Estimated by a model fitted to DFT

Crystal; Space group; System; Theory; Remark; Result
β-silicon nitride; P63/m, No. 176; oxygen–tantalum defect pair (O(i)–Ta(Si)); ML-estimated hybrid DFT (HSE06); shallow levels aren't counted; trap depth Ec − Et (-3/-2) 0.31 eV
anatase TiO2; I41/amd; La on Ti's site next to interstitial Na; estimated hybrid DFT (HSE06); -; pairing energy ((La(Ti)–Na(i))^0 from La(Ti)^-1 + Na(i)^+1, energy cost of separating the pair) 0.09 eV
zinc-blende GaAs; F-43m; Ga on As's site next to Nb on Ga's site; estimated hybrid DFT (HSE06); -; pairing energy (EF at the CBM, energy cost of separating the pair) 0.63 eV
SiC; P63mc; Be migration by the interstitial mechanism, 4H, charge 0; estimated DFT (r2SCAN); -; migration barrier 1.74 eV
wurtzite aluminum nitride; P63mc, No. 186; silicon–gallium defect pair (Si(Al)–Ga(N)); ML-predicted hybrid DFT (HSE06); -; pairing energy ((Ga(N)–Si(Al))^+4 from Ga(N)^+3 + Si(Al)^+1, energy cost of separating the pair) -1.1 eV
zinc-blende CdTe; F-43m; As on Te's site next to F on Te's site; ML-estimated hybrid DFT (HSE06); -; pairing energy (EF at the CBM, energy cost of separating the pair) 0.35 eV
2H-tungsten diselenide; -; silicon–beryllium defect pair (Si(W)–Be(W)); ML-estimated hybrid DFT (HSE06); -; pairing energy (neutral defects, energy cost of separating the pair) 0.62 eV
wurtzite zinc oxide; P63mc, No. 186; rhenium–germanium defect pair (Re(Zn)–Ge(Zn)); ML-estimated hybrid DFT (HSE06); shallow levels aren't counted; trap depth Ec − Et (+3/+4) 1.35 eV
zinc-blende ZnS; F-43m; F on S's site next to Mg on Zn's site; estimated hybrid DFT (HSE06); -; pairing energy ((F(S)–Mg(Zn))^+1 from F(S)^+1 + Mg(Zn)^0, energy cost of separating the pair) 0.43 eV
C; Fd-3m; Cd migration by the interstitial mechanism, diamond-cubic, charge 0; ML-estimated hybrid DFT (HSE06); -; migration barrier 4.31 eV
β-Ga2O3; C2/m; La on Ga's site next to Ta on Ga's site; ML-estimated hybrid DFT (HSE06); shallow levels aren't counted; trap level Et − Ev (+1/+2) 3.38 eV
InGaZnO4; P2/m; Be on Ga's site next to Be on Zn's site, an ordered alloy; surrogate hybrid DFT (HSE06); shallow levels aren't counted; trap level Et − Ev (-1/0) 0.89 eV
BAs; F-43m; H migration by the interstitial mechanism, zinc-blende, charge -1; estimated DFT (r2SCAN); -; migration barrier 1.03 eV
diamond cubic silicon; -; complex formed by interstitial vanadium and antimony on a lattice site; surrogate hybrid DFT (HSE06); -; pairing energy (EF at the CBM, energy cost of separating the pair) 0.34 eV
wurtzite gallium nitride; -; fluorine interstitial migration, q = +1; surrogate hybrid DFT (HSE06); -; migration barrier 2.2 eV
ordered Hf0.5Zr0.5O2; Pc, No. 7; strontium–calcium defect pair (Sr(Hf)–Ca(Zr)), an ordered alloy; ML-hybrid DFT (HSE06); -; pairing energy (Fermi level at the host's own trapped hole's level, energy cost of separating the pair) 0.61 eV
garnet YAG; -; tantalum interstitial migration, q = +1; ML-hybrid DFT (HSE06); -; migration barrier 1.2 eV
monoclinic hafnium oxide; P21/c, No. 14; scandium–iron defect pair (Sc(Hf)–Fe(Hf)); surrogate hybrid DFT (HSE06); -; pairing energy ((Fe(Hf)–Sc(Hf))^-1 from Fe(Hf)^0 + Sc(Hf)^-1, energy cost of separating the pair) 0.14 eV
cubic gallium phosphide; -; tantalum–iron defect pair (Ta(Ga)–Fe(Ga)); ML-estimated hybrid DFT (HSE06); shallow levels aren't counted; trap level Et − Ev (-1/0) 1.68 eV
θ-alumina; -; lutetium interstitial migration, q = +1; ML-predicted DFT (r2SCAN); -; migration barrier 1.55 eV
zinc-blende AlAs; F-43m; Si on Al's site next to interstitial vanadium (V, which isn't a vacancy); ML-predicted hybrid DFT (HSE06); shallow levels aren't counted; trap level Et − Ev (0/+1) 1.83 eV
tetragonal rutile tin dioxide; -; tantalum–sulfur defect pair (Ta(Sn)–S(O)); estimated hybrid DFT (HSE06); -; pairing energy ((S(O)–Ta(Sn))^+7 from S(O)^+6 + Ta(Sn)^+1, energy cost of separating the pair) -1.1 eV
tetragonal zirconia; -; palladium interstitial migration, q = +2; surrogate DFT (r2SCAN); -; migration barrier 2.08 eV
alpha-quartz SiO2; P3221; As on Si's site next to Na on Si's site; surrogate hybrid DFT (HSE06); shallow levels aren't counted; trap level Et − Ev (-4/-2) 6.74 eV